Machine-learning estimates, not calculations

Calculations on a Cr_i interstitial beside a Mg_Hf substitution in monoclinic HfO2 (P21/c) with ML-HSE06 (remark: shallow levels aren't counted) yield a (-1/-2) level measured from the valence band maximum of 4.42 eV.

With ML-HSE06, we obtain for the B-on-Al substitution paired with C substituting for Al at nearest-neighbour distance in wurtzite AlN (remark: shallow levels aren't counted) a transition level above valence band (+2/+1) of 0.69 eV.

Calculations on As on the Ge sublattice in the first coordination shell of a single Cl interstitial in germanium with estimated HSE06 (remark: shallow levels aren't counted) yield a (+1/0) level measured from the valence band maximum of 0.33 eV.

Calculations on one Ti atom in an interstitial position directly beside Si substituting for Sr in tetragonal SrTiO3 (I4/mcm) with surrogate HSE06 (remark: shallow levels aren't counted) yield a thermodynamic charge transition level (+3/+2) from the valence band of 3 eV.

Calculations on a complex of a Nb_Ti substitution and a Mn interstitial in rutile TiO2 (P42/mnm) with surrogate HSE06 (remark: shallow levels aren't counted) yield a +1/0 thermodynamic level (from VBM) of 3.06 eV.

With ML-estimated HSE06, we obtain for a complex of a Cu_Zr substitution and a V_O vacancy in monoclinic ZrO2 (remark: shallow levels aren't counted) a thermodynamic -1/-3 level above the valence band of 4.5 eV.

With estimated HSE06 hybrid DFT, we obtain for substitutional phosphorus neighboring vanadium in an interstitial position in silicon-I (remark: shallow levels aren't counted) a transition level above valence band (+1/0) of 0.82 eV.

With ML-predicted HSE06, we obtain for Nb on Si's site next to interstitial Fe in β-Si3N4 (remark: shallow levels aren't counted) a -1/-2 level, VBM-referenced of 5.37 eV.